Values estimated by a neural network (not calculations):

monoclinic Ca$_3$Si$_2$As$_4$ (Cc, #9) | ML-r²SCAN+rVV10 and r²SCAN | hole Fröhlich coupling constant: 0.88
rhombohedral Be$_3$Ga$_2$Se$_6$ (R3, #146) | ML-DFT (r2SCAN) | hole Fröhlich coupling constant: 0.97
orthorhombic SnGa$_4$O$_7$ (Pmn2$_1$, #31) | ML-DFT (r2SCAN) | hole Fröhlich coupling constant: 5.3
triclinic ZnGaAlTeS$_3$ (P1, #1) | ML-r²SCAN+rVV10 and r²SCAN | hole Fröhlich coupling constant: 1.04
monoclinic Rb$_2$Na$_2$OsO$_6$ (C2/m, #12) | ML-DFT (r2SCAN) | hole Fröhlich coupling constant: 8.6
cubic ThAuIn (F$\bar{4}$3m, #216) | ML-DFT (r2SCAN) | hole Fröhlich coupling constant: 0.123
tetragonal Ba$_2$ZnIn$_2$O$_6$ (I4/mmm, #139) | ML-DFT (r2SCAN) | hole Fröhlich coupling constant: 3.4
orthorhombic CaSn$_2$B$_2$O$_8$ (Pnma, #62) | ML-DFT (r2SCAN) | hole Fröhlich coupling constant: 8.4
trigonal Ca$_4$Sb$_2$O$_9$ (P$\bar{3}$c1, #165) | ML-DFT (r2SCAN) | hole Fröhlich coupling constant: 6.5
Zn2Ti2TeS3 (C2, monoclinic) | ML-DFT (r2SCAN) | hole Fröhlich coupling constant: 0.72
orthorhombic KGaH$_4$ (Pnma, #62) | ML-DFT (r2SCAN) | hole Fröhlich coupling constant: 7.1
monoclinic CdSb$_4$N$_2$H$_4$Cl$_2$ (C2/m, #12) | ML-r²SCAN+rVV10 and r²SCAN | hole Fröhlich coupling constant: 1.69
monoclinic ordered MgBe$_3$Sn$_4$Sb$_{4.5}$P$_{15.5}$ (C2/m, #12) | ML-DFT (r2SCAN) | hole Fröhlich coupling constant: 0.224
orthorhombic SrSi$_6$N$_8$ (Imm2, #44) | ML-DFT (r2SCAN) | hole Fröhlich coupling constant: 3.9
monoclinic Zn$_3$Se$_2$Te (Cc, #9) | ML-DFT (r2SCAN) | hole Fröhlich coupling constant: 0.69
rhombohedral Ba$_2$Pt$_3$Se$_8$ (R$\bar{3}$m, #166) | ML-DFT (r2SCAN) | hole Fröhlich coupling constant: 0.79
trigonal SnC (P3m1, #156) | ML-DFT (r2SCAN) | hole Fröhlich coupling constant: 0.131
tetragonal BaSnP$_2$ (I$\bar{4}$2d, #122) | ML-DFT (r2SCAN) | hole Fröhlich coupling constant: 0.83
Ag2Al2Se3S (C2) | ML-r²SCAN+rVV10 and r²SCAN | hole Fröhlich coupling constant: 0.92
HfNpS6 (Pm) | ML-r²SCAN+rVV10 and r²SCAN | hole Fröhlich coupling constant: 1.04
monoclinic Ca$_3$VAg$_3$P$_6$S$_8$ (P2$_1$/c, #14) | ML-DFT (r2SCAN) | hole Fröhlich coupling constant: 2.15
trigonal NaTaTeO$_6$ (P$\bar{3}$1c, #163) | ML-DFT (r2SCAN) | hole Fröhlich coupling constant: 7.3
KBiMo2O8 (C2/c) | ML-DFT (r2SCAN) | hole Fröhlich coupling constant: 4.1